Task: estimate the ML-r2SCAN result for NbIr3 [No. 59].
Answer: absorption cross section per unit volume of a small sphere in water from 700 to 1350 nm 3.56 μm²/μm³

Task: estimate the ML-r2SCAN result for Li2La3Mg6Zn [R-3m].
Answer: absorption cross section per unit volume of a small sphere in water from 700 to 1350 nm 4.39 μm²/μm³

Task: estimate the ML-r2SCAN result for WCo2Ru5 [Fmm2].
Answer: absorption cross section per unit volume of a small sphere in water from 700 to 1350 nm 2.30 μm²/μm³

Q: What does ML-r2SCAN give for Cu3Pt2Al [No. 65]?
A: The absorption cross section per unit volume of a small sphere in water from 700 to 1350 nm is 4.35 μm²/μm³.

Q: What does ML-r2SCAN+rVV10 give for Mn2PuSe6 [No. 12]?
A: The absorption cross section per unit volume of a small sphere in water from 700 to 1350 nm is 5.75 μm²/μm³.

Q: What does ML-r2SCAN give for CoIrAu [No. 44]?
A: The absorption cross section per unit volume of a small sphere in water from 700 to 1350 nm is 2.86 μm²/μm³.

Q: What does ML-r2SCAN give for Y2FeTa3Sn4 [No. 115]?
A: The absorption cross section per unit volume of a small sphere in water from 700 to 1350 nm is 5.40 μm²/μm³.

Q: What does ML-r2SCAN give for TiNb5Co10B4 [No. 83]?
A: The absorption cross section per unit volume of a small sphere in water from 700 to 1350 nm is 3.42 μm²/μm³.

Q: What does ML-r2SCAN give for La3Pt2P3 [No. 63]?
A: The absorption cross section per unit volume of a small sphere in water from 700 to 1350 nm is 5.27 μm²/μm³.

Task: estimate the ML-r2SCAN result for Er5Ge2Te2 [Cmcm].
Answer: absorption cross section per unit volume of a small sphere in water from 700 to 1350 nm 7.57 μm²/μm³

Q: What does ML-r2SCAN give for LaNbMoSi2C [Pmmm]?
A: The absorption cross section per unit volume of a small sphere in water from 700 to 1350 nm is 4.53 μm²/μm³.

Q: What does ML-r2SCAN give for Ti2V3Ni [No. 166]?
A: The absorption cross section per unit volume of a small sphere in water from 700 to 1350 nm is 3.14 μm²/μm³.

Q: What does ML-r2SCAN give for ZrCo2Rh [R-3]?
A: The absorption cross section per unit volume of a small sphere in water from 700 to 1350 nm is 3.71 μm²/μm³.

Task: estimate the ML-r2SCAN result for La2Pd3GeSi4 [No. 115].
Answer: absorption cross section per unit volume of a small sphere in water from 700 to 1350 nm 6.09 μm²/μm³

Q: What does ML-r2SCAN give for TmCdB4 [Pbam]?
A: The absorption cross section per unit volume of a small sphere in water from 700 to 1350 nm is 7.48 μm²/μm³.

Q: What does ML-r2SCAN give for Sc5Cd4 [No. 193]?
A: The absorption cross section per unit volume of a small sphere in water from 700 to 1350 nm is 6.49 μm²/μm³.